Approximate values: calculated results with some random noise added.

Note on the (Mg(Hf)–C(O)) defect complex in monoclinic HfO2 (P21/c) (remark: the host may rearrange around C_O–Mg_Hf(+4); C_O–Mg_Hf(+4) may not be converged): (4+/2+) transition level above the valence band with approximate PBE0 is 2.93 eV.
The approximate HSE value of the (3+/2+) triple donor level below the conduction band for the (Ge(Y)–Al(Y)) defect complex in cubic Y2O3 (remark: the host may rearrange around Al_Y–Ge_Y(+3)) is about 5.1 eV.
Density functional theory with approximate r²SCAN with HSE06 band edges puts the Φ_Bn for Al on 3C-SiC(001) (remark: this method failed its lab check) at about 0.90 eV.
Approximate HSE predicts the (0/2−) transition level above the valence band for the (O(N)–C(N)) defect complex in wurtzite AlN (P63mc) to be about 5.97 eV.
Estimated activation energy of diffusion for vacancy-mediated Mo diffusion on the Ni sublattice in fcc Ni (Fm-3m) (approximate r²SCAN): about 3.1 eV.
Based on approximate r²SCAN, the ΔE_m for 3D migration for Mn migration by the interstitial mechanism in SiC (F-43m, 3C, charge +2, unpaired electrons: 5) is estimated at about 2.5 eV.
With approximate r²SCAN, the metastable (+/0) donor level above the valence band for the (P(Si)–F(O)) defect complex in tetragonal HfSiO4 (I41/amd) is 2.3 eV.
System: osmium in gold at 900 K; functional: approximate r²SCAN; grain boundary segregation free energy: about -0.22 eV.
For H migration by the interstitial mechanism in Si3N4 (P63/m, β-phase, charge +1), the approximate r²SCAN energy barrier for migration along [0 0 1] is about 1.31 eV.
The approximate HSE data give the metastable (0/−) acceptor level below the conduction band for the (V(As)–Se(As)) defect complex in zinc-blende GaAs (F-43m) (remark: the host may rearrange around Se_As–v_As(0); Se_As–v_As can rearrange into a lower defect) as about 0.32 eV.
The approximate PBE0 result for the pairing energy (energy cost of separating the pair) for F(O)⁺ + Si(Hf)⁰ -> (F(O)-Si(Hf))⁺ of F on O's site next to Si on Hf's site in monoclinic HfO2 (P21/c) is 0.20 eV.
Here the lowest energy found relative to the nearest-neighbour configuration for defects 4.49 Å apart in charge state +2 for F on O's site next to Hf on Y's site in cubic Y2O3 (Ia-3) is given by approximate r²SCAN as about -0.33 eV.
Approximate r²SCAN puts the unrelaxed W_ad for crystalline Ru3Nb on amorphous ZrO2 with 4.5 O/nm² between them (remark: a learned potential made the glass) at 3.04 J/m^2.
If you need the conduction-band edge of InAs above that of In0.5Ga0.5As0.1875Sb0.8125 for the In0.5Ga0.5As0.1875Sb0.8125/InAs heterojunction (substrate: InAs(001)), approximate HSE06 with spin–orbit coupling gives about -0.56 eV.
For crystalline MoTaN2 on amorphous ZrO2 with 7 O/nm² between them (remark: a learned potential made the glass), the approximate r²SCAN unrelaxed W_ad is about 4.18 J/m^2.
